Estimated by a model fitted to DFT

compound & symmetry & case & theory & remark & result \\
\hline
orthorhombic hafnium oxide & Pca21 & N_O-N_i associate & ML-predicted DFT-HSE06 & shallow levels aren't counted & ε(-2/0) − E_v 3.2 eV \\
gallium nitride & - & Hf_Ga-Va_Ga associate & ML-estimated DFT-HSE06 & shallow levels aren't counted & ε(0/+1) − E_v 0.79 eV \\
3C-SiC & F-43m & Cu on C's site next to interstitial N & ML-predicted DFT-HSE06 & shallow levels aren't counted & ε(-1/0) − E_v 1.41 eV \\